Neural-network predictions for known or invented materials

When SnFeZn6S8 [No. 216] is calculated with ML-r²SCAN, the DOS at E_F is 0.139 per eV per atom. We ran ML-r²SCAN on Fe3Zr2La6Ca9 [No. 107] and found that its DOS at E_F is 0.85 per eV per atom. When PdIrCr4 [No. 216] is calculated with ML-r²SCAN, the DOS at E_F is 0.72 per eV per atom. We ran ML-r2SCAN+rVV10 on AuCuGeSe3 [No. 129] and found that its DOS at E_F is 0.395 per eV per atom.